Output of a DFT surrogate for materials that may not exist

Q: What does ML-r²SCAN give for Sr2MnCrO6 (P2_12_12_1, orthorhombic)?
A: The mean linear thermal expansion at 300 K is 11 ppm/K.

Q: What does ML-r2SCAN with HSE06 band edges give for ScNi2Ga on GaAs(001) (remark: this method failed a lab check)?
A: The electron barrier is 0.3 eV.

Task: estimate the ML-r²SCAN result for a (21-1)-oriented surface of CsHS4 (P1, triclinic).
Answer: ionization energy 4.8 eV

Task: estimate the ML-r2SCAN+rVV10 result for TiS2/ML WS2.
Answer: unrelaxed work of separation 0.3 J/m²

Task: estimate the ML-r2SCAN with HSE06 band edges result for a F_O center in (H3O)LiSO4 (Pna2_1, orthorhombic) (under the most favorable growth conditions for the defect) (remark: further charges may be stable).
Answer: formation energy with Fermi level in mid gap 1.2 eV

Q: What does ML-r2SCAN+rVV10 with HSE06 band edges give for P on Sn's site in SnS2 (P21/c) (in the growth that favours it most) (remark: further charges may be stable)?
A: The formation energy with Fermi level in mid gap is 0.2 eV.

Task: estimate the ML-r²SCAN result for a-Si23.5Ti8.7Al1.3O66.4 (remark: a learned potential made the glass).
Answer: static dielectric constant 5.8

Q: What does ML-r2SCAN+rVV10 give for BiCdSe2Br (P2_1/c, monoclinic)?
A: The formation energy is -0.7 eV per atom.

Task: estimate the ML-r2SCAN+rVV10 result for AlOCl (Pca21) (at 300 K).
Answer: isotopically pure lattice thermal conductivity 6 W/(m K)

Q: What does ML-r2SCAN+rVV10 give for Ag2ZnGeTe2S2 (C2, monoclinic)?
A: The bulk modulus is 54 GPa.

Q: What does ML-r2SCAN+rVV10 give for a-W21.4Al5.7O72.9 (remark: a learned potential made the glass)?
A: The formation energy is -2.4 eV/atom.

Task: estimate the ML-r2SCAN+rVV10 result for Sr4OS3 (C2/m).
Answer: electron effective mass 0.5 electron masses

Q: What does ML-r2SCAN+rVV10 with HSE06 band edges give for hexagonal BaNiO3(11-20) grown on rutile-type CoF2(100)?
A: The valence offset (film less substrate) is -0.5 eV.

Task: estimate the ML-r2SCAN+rVV10 result for a-La10.8Nb8.1Ti8.4Zr6.4O66.2 (remark: a learned potential made the glass).
Answer: formation energy -3.5 eV/atom

Task: estimate the ML-r²SCAN result for the (01-12) surface of In3AlS6 (R3).
Answer: ionization energy 6.4 eV

Q: What does ML-r2SCAN with HSE06 band edges give for a C_Bi center in bismuth niobate (P-1, triclinic) (under the most favorable growth conditions for the defect) (remark: further charges may be stable)?
A: The formation energy with Fermi level in mid gap is 1.8 eV.

Q: What does ML-r²SCAN give for Sc3Hf2Ni2 (C2/m, monoclinic)?
A: The estimated band gap is 0.0 eV.

Task: estimate the ML-r²SCAN result for Ti12SnSb3 (Pmmm, orthorhombic).
Answer: shear modulus 54 GPa

Task: estimate the ML-r2SCAN+U+rVV10 result for a (01-18)-oriented surface of strontium hexafluorotitanate (R-3m, rhombohedral).
Answer: ionization energy 9.6 eV

Q: What does ML-r2SCAN+rVV10 give for fcc Cu(110) on top of monoclinic Cu2GeSe3(010) (remark: this method failed a lab check)?
A: The work of separation is 1.9 J/m².

Q: What does ML-r2SCAN+rVV10 with HSE06 band edges give for trigonal Li2CeP2(0001) grown on trigonal SiO2(10-10), lattice match 2?
A: The valence offset (film less substrate) is 3.6 eV.

Task: estimate the ML-r2SCAN+U and HSE06 result for NaNi(SO4)F·2H2O (P21/m).
Answer: electronic permittivity 2.4

Task: estimate the ML-RPBE result for a (110)-oriented surface of Rh2FeIn (Fm-3m, cubic).
Answer: adsorption energy of N by RPBE 0.2 eV

Task: estimate the ML-DD-RSH-CAM result for a V_Se center in Hg2Zn2Te3Se (C2, monoclinic) (remark: further charges may be stable).
Answer: transition level above valence band (0/-1) 1.1 eV

Task: estimate the ML-GGA-PBEsol result for Li2V3Zn5 (I4/m, tetragonal).
Answer: estimated band gap 0.0 eV

Task: estimate the ML-r2SCAN+rVV10 result for a (01-12)-oriented surface of Pd2SbTe6 (R-3, rhombohedral).
Answer: work function 4.9 eV

Task: estimate the ML-r2SCAN+rVV10 result for the Sn-terminated Zr2SnC(0001)/Pd(111) interface (remark: this method failed a lab check).
Answer: work of separation 3.7 J/m²

Task: estimate the ML-r²SCAN result for Ba2In11Pt3Rh2 (Cmme, orthorhombic).
Answer: formation energy -0.6 eV per atom

Task: estimate the ML-r²SCAN result for HfZn2Ir2In3 (Amm2).
Answer: plasma frequency 4.0 eV

Q: What does ML-r2SCAN, quasi-harmonic to first order give for Zr3W2N6 (P1)?
A: The mean linear thermal expansion at 300 K by r2SCAN is 5 10⁻⁶/K.

Q: What does ML-HSE06 + spin-orbit coupling give for the interface of GaSb with InxAl1−xAs (x = 0.4375) on a (001) InAs0.5Sb0.5 substrate (remark: this method failed a lab check)?
A: The hole barrier from the first layer into the second is 0.6 eV.

Q: What does ML-GGA-PBEsol give for GaHf3N4 (Pm-3m, cubic)?
A: The phonon-limited resistivity at 300 K is 22 μΩ cm.